{"formula": "Cl18K4Rb2Sn3", "sg": "Pca21, no. 29", "xc": "ML-r2SCAN+rVV10", "average phonon frequency ⟨ω⟩ [1/cm]": 146}
{"formula": "KIO3", "sg": "R3c", "xc": "ML-DFT (r2SCAN)", "average phonon frequency ⟨ω⟩ [1/cm]": 281}
{"formula": "Al2CaGe2O8", "sg": "C2/c, no. 15", "xc": "ML-DFT (r2SCAN)", "average phonon frequency ⟨ω⟩ [1/cm]": 433}
{"formula": "CuO14Se2Te2Y2", "sg": "P-1, no. 2", "xc": "ML-DFT (r2SCAN)", "average phonon frequency ⟨ω⟩ [1/cm]": 368}
{"formula": "CdInGaSe4", "sg": "I-42d", "xc": "ML-r2SCAN+rVV10", "average phonon frequency ⟨ω⟩ [1/cm]": 142}
{"formula": "Ag2O7U2", "sg": "P-1, no. 2", "xc": "ML-DFT (r2SCAN)", "average phonon frequency ⟨ω⟩ [1/cm]": 279}
{"formula": "Ca2S3Sn", "sg": "P-3m1, no. 164", "xc": "ML-r2SCAN+rVV10", "average phonon frequency ⟨ω⟩ [1/cm]": 173}
{"formula": "Ge3Mg2O8", "sg": "C2/m, no. 12", "xc": "ML-DFT (r2SCAN)", "average phonon frequency ⟨ω⟩ [1/cm]": 429}
{"formula": "BaO2Sn", "sg": "P21/c, no. 14", "xc": "ML-DFT (r2SCAN)", "average phonon frequency ⟨ω⟩ [1/cm]": 220}
{"formula": "Al3Cr2P3S20Te2", "sg": "P-1, no. 2", "xc": "ML-r2SCAN+rVV10", "average phonon frequency ⟨ω⟩ [1/cm]": 262}
{"formula": "BaCa2O3", "sg": "P-3m1, no. 164", "xc": "ML-DFT (r2SCAN)", "average phonon frequency ⟨ω⟩ [1/cm]": 238}
{"formula": "rock-salt lutetium mononitride", "xc": "ML-DFT (r2SCAN)", "average phonon frequency ⟨ω⟩ [1/cm]": 290}
{"formula": "NaSr3NbO6", "sg": "Fdd2", "xc": "ML-DFT (r2SCAN)", "average phonon frequency ⟨ω⟩ [1/cm]": 287}
{"formula": "BeO3Sr2", "sg": "Imm2, no. 44", "xc": "ML-DFT (r2SCAN)", "average phonon frequency ⟨ω⟩ [1/cm]": 347}
{"formula": "Pd5Sc", "sg": "P6/mmm, no. 191", "xc": "ML-DFT (r2SCAN)", "average phonon frequency ⟨ω⟩ [1/cm]": 137}
{"formula": "Ni2Zn", "sg": "Pnma, no. 62", "xc": "ML-DFT (r2SCAN)", "average phonon frequency ⟨ω⟩ [1/cm]": 191}